the amorphous SiO2/HfO2 interface modified by an oxide layer of 75 at.% Y and 25 at.% Hg on a cation basis was studied in ML-DFT-r2SCAN (remark: a learned potential made the glass; this method failed a lab check; the HfO2 is largely crystalline), where its gate threshold voltage shift equals -0.673 V.
amorphous SiO2/HfO2 with an oxide layer of 50% Bi and 50% Ca was studied in ML-DFT-r2SCAN (remark: a learned potential made the glass; this method failed a lab check; the HfO2 is largely crystalline), where its gate threshold voltage shift equals -0.878 V.
the a-SiO2/a-HfO2 interface with Ge–Rb oxide interlayer (cation ratio 50:50, total cation dose 3.6×10¹⁴ cm⁻²) was studied in ML-DFT-r2SCAN (remark: a learned potential made the glass; this method failed a lab check; the HfO2 is largely crystalline), where its gate threshold voltage shift equals -1.088 V.
amorphous SiO2/HfO2 with an oxide layer of 75% V and 25% Te was studied in ML-DFT-r2SCAN (remark: a learned potential made the glass; this method failed a lab check; the HfO2 is largely crystalline), where its gate threshold voltage shift equals -0.474 V.
Within ML-DFT-r2SCAN, the amorphous SiO2/HfO2 interface modified by an oxide layer of 75 at.% Ac and 25 at.% Be on a cation basis (remark: a learned potential made the glass; this method failed a lab check; the HfO2 is largely crystalline) is found to have a gate threshold voltage shift of -0.493 V.
Within ML-DFT-r2SCAN, amorphous SiO2/HfO2 with an oxide layer of 75% Sm and 25% V (remark: a learned potential made the glass; this method failed a lab check; the HfO2 is largely crystalline) is found to have a gate threshold voltage shift of -0.378 V.
the amorphous SiO2/HfO2 interface modified by an oxide layer of 75 at.% Tm and 25 at.% Po on a cation basis was studied in ML-DFT-r2SCAN (remark: a learned potential made the glass; this method failed a lab check; the HfO2 is largely crystalline), where its gate threshold voltage shift equals -0.631 V.
the a-SiO2/a-HfO2 interface with Nb–Sm oxide interlayer (cation ratio 50:50, total cation dose 3.6×10¹⁴ cm⁻²) was studied in ML-DFT-r2SCAN (remark: a learned potential made the glass; this method failed a lab check; the HfO2 is largely crystalline), where its gate threshold voltage shift equals -0.253 V.